Approximate values: calculated results with some random noise added.

System: Ta on Hf's site next to interstitial H in HfO2 (Pca21) (remark: some electrons of Ta_Hf–H_i(-5) may be the host's own; some electrons of Ta_Hf–H_i(-6) may be the host's own; Ta_Hf–H_i(-6) may not be converged); functional: approximate hybrid DFT (HSE06); transition level above valence band (-5/-6): about 5.37 eV.
Turning to the Li interstitial at the interface between Si0.5Ge0.5 and the Si(001) substrate (2D concentration of 1.69×10¹⁴ atoms per cm²) (remark: the alloy is an ordered stand-in), the approximate DFT (r2SCAN) partition energy (inside Si0.5Ge0.5 less inside Si) amounts to 0.1 eV.
For a calcium-for-gallium substitution paired with a fluorine-for-nitrogen substitution in alpha-gallium nitride, the approximate hybrid DFT (HSE06) binding energy (positive if they attract) (between neutral defects) is 3.5 eV.
Approximate DFT (r2SCAN) predicts the transition level above valence band (-1/-2) for Ti on Al's site next to Zr on Al's site in wurtzite AlN (P63mc) to be 4.93 eV.
Approximate DFT (r2SCAN) unrelaxed work of separation for crystalline MoWN2 on amorphous HfO2 with 7 O/nm² between them (remark: a learned potential made the glass): 3.82 J/m².
Based on approximate hybrid DFT (HSE06), the metastable transition level below conduction band (+1/0) for a carbon-for-oxygen substitution paired with a carbon-for-oxygen substitution in β-gallium oxide (C2/m, monoclinic) is estimated at about 1.20 eV.
Note that the approximate DFT (r2SCAN) transition level above valence band (0/-3) for a fluorine-for-oxygen substitution paired with the hafnium vacancy in monoclinic HfZrO4 (HZO) (Pc, monoclinic, ordered mixed crystal) (remark: the host may rearrange around F_O–v_Hf(0); F_O–v_Hf can rearrange into a lower defect) is 0.79 eV.
The entry for a phosphorus-for-silicon substitution paired with the silicon vacancy in zinc-blende SiGe (ordered mixed crystal) (remark: P_Si–v_Si can rearrange into a lower defect; P_Si(+1) can rearrange into a lower defect) records the approximate hybrid DFT (HSE06) binding energy (positive if they attract) (between neutral defects) as about 1.0 eV.
Checked the approximate DFT (r2SCAN) binding energy (positive if they attract) (S_C(0) + Ti_Si(0) → S_C–Ti_Si(0)) for S on C's site next to Ti on Si's site in 4H-SiC (P63mc) and got 2.5 eV.
The value we adopt for the approximate DFT (r2SCAN) transition level above valence band (-2/-4) of a silicon-for-aluminum substitution paired with the lanthanum vacancy in rhombohedral lanthanum aluminate (R-3c, rhombohedral) (remark: at or just beyond a band edge in HSE06) is about 4.81 eV.
For the segregation energy per defect of the O-doped Mo Σ3(112) GB (substitution at the open site, 2-fold cell), approximate LDA (VASP, on a learned potential's structure, mesh ang: 40) yields about 0.00 eV.
This section concerns the YInO3/Ba0.5Sr0.5TiO3 heterojunction, strained to Ba0.5Sr0.5TiO3 (001), whose hole barrier from the first layer into the second in approximate dielectric-dependent hybrid + spin-orbit coupling is -0.3 eV.
[approximate DFT (r2SCAN)] The segregation energy (from the interior of GaAs) for substitutional C on the As site at the AlAs/GaAs(001) interface (2D concentration of 0.78×10¹⁴ atoms per cm²) is -0.51 eV.
For the Ga_Si defect coordinated to 3 Ge and 1 Si at site 1 in plane 3 of Si0.5Ge0.5/a-Ti0.50(Si,Ge)0.50 junction sample 4, the segregation energy from the bulk at the approximate HSE06 (VASP, unrelaxed) level of theory is -0.89 eV.
Applied to V_La-mediated Fe_La diffusion in trigonal La2O3 (lanthanum oxide) (P-3m1, trigonal, hexagonal, -3 charge state, unpaired electrons: 5), approximate DFT (r2SCAN) gives the upper bound on the migration barrier (in all three dimensions) as 2.3 eV.
